Surrogate-model predictions for real and hypothetical materials (not calculations).

* SrPd4MgSn2 [R-3m]: ML-r²SCAN unscreened plasma energy of the conduction electrons 5.74 eV